Estimates from a network trained on simulations (not first-principles results):

compound; theory; remark; E [GPa]
melt-quenched amorphous Ta2O5-SiO2-ZrO2 (molar ratio 28.2:50:21.8); ML-r²SCAN+rVV10; a learned potential made the glass; 79
amorphous Al82Lu18 oxynitride with 94% N; ML-r²SCAN+rVV10; a learned potential made the glass; 205
melt-quenched amorphous Te59Se33As8; ML-r²SCAN+rVV10; a learned potential made the glass; 17.5
amorphous B54Si31H15 at 2.037 g/cm³; ML-r²SCAN+rVV10; a learned potential made the glass; 124
melt-quenched amorphous HfO2-La2O3-SiO2 (molar ratio 59:15.6:25.4); ML-r²SCAN+rVV10; a learned potential made the glass; 105
melt-quenched amorphous TeO2-Al2O3-SiO2 (molar ratio 62.8:16.3:20.9); ML-r²SCAN+rVV10; a learned potential made the glass; 56
melt-quenched amorphous P58Zr42; ML-DFT (r2SCAN); "a learned potential made the glass; the modulus is about 15% above a fully relaxed glass's"; 121
melt-quenched amorphous Ta2O5-HfO2-TiO2 (molar ratio 53.8:27.7:18.5); ML-r²SCAN+rVV10; a learned potential made the glass; 101